Surrogate-model predictions for materials that may not exist:

[ML-r²SCAN] tetragonal SnY2Se (I41/amd, no. 141): first (lowest) plasmon energy = 15.1 eV
[ML-r2SCAN+rVV10 shifted to the HSE06 gap] monoclinic CuLaClSe (P21/c, no. 14): n(589 nm) = 3.36